Surrogate-model predictions

When Cmce Ga(100) on Pnma SrCaSi(100) is calculated with ML-estimated r2SCAN+rVV10 (remark: this method failed a lab check: work of separation), the separation work is 1.42 J m-2.

When Fm-3m Ba2MgWO6(100) on P4/nmm PrOI(001) is calculated with ML-estimated r2SCAN+rVV10, the separation work is 0.38 J m-2.

We ran ML-estimated r2SCAN+rVV10 on Pm-3m CuAu3(110) on P63/mcm Zr5Al3C(10-10) and found that its separation work is 3.57 J m-2.

We ran ML-estimated r2SCAN+rVV10 on Li (110) in contact with PbO (001) (litharge type) (remark: this method failed a lab check: a work of adhesion's change between two substrates) and found that its ideal work of separation (W_sep) is 0.47 J m-2.

We ran ML-estimated r2SCAN+rVV10 on Cmce Ga(001) on Fm-3m YB12(111) and found that its separation work is 2.61 J m-2.

We ran ML-estimated r2SCAN+rVV10 on Ni2Si (101) (Pnma) on top of TiTc (111) (Pm-3m) and found that its separation work is 4.54 J m-2.

When TbMg (110) (Pm-3m) on top of RbSmO2 (10-14) (R-3m) is calculated with ML-estimated r2SCAN+rVV10 (remark: this method failed a lab check: work of separation), the separation work is 0.74 J m-2.

When Cr (110) in contact with Sr-terminated SrHfO3 (010) (orthorhombic perovskite type) is calculated with ML-estimated r2SCAN+rVV10 (remark: this method failed a lab check: a work of adhesion's change between two substrates), the ideal work of separation (W_sep) is 1.38 J m-2.

When NbN (10-12) (P-6m2) on top of NbB (010) (Cmcm) is calculated with ML-estimated r2SCAN+rVV10, the separation work is 4.17 J m-2.

We ran ML-estimated r2SCAN+rVV10 on Y (0001) in contact with SiO2 (001) (α-cristobalite structure) (remark: this method failed a lab check: a work of adhesion's change between two substrates) and found that its ideal work of separation (W_sep) is 3.22 J m-2.

When Ti3AlC2 (0001) (P63/mmc) on top of Ta (111) (Im-3m) is calculated with ML-estimated r2SCAN+rVV10, the separation work is 3.93 J m-2.

When Ni3Sn4 (100) (C2/m) on top of Be (10-11) (P63/mmc) is calculated with ML-estimated r2SCAN+rVV10, the separation work is 2.72 J m-2.

When C2/m Ga2O3(100) on P-4m2 AlInAs2(001) [zincblende (100)] is calculated with ML-estimated r2SCAN+rVV10, the separation work is 0.59 J m-2.

We ran ML-estimated r2SCAN+rVV10 on TiAlN2 (110) (P4/mmm) [rock salt (100)] on top of Nb4N5 (100) (I4/m) and found that its separation work is 1.79 J m-2.

When Cr2AlC (0001) (P63/mmc) on top of CaCO3 (10-11) (R-3c) is calculated with ML-estimated r2SCAN+rVV10 (remark: this method failed a lab check: work of separation), the separation work is 0.83 J m-2.

We ran ML-estimated r2SCAN+rVV10 on TiPtGe (110) (F-43m) on top of KPrS2 (10-14) (R-3m) and found that its separation work is 1.18 J m-2.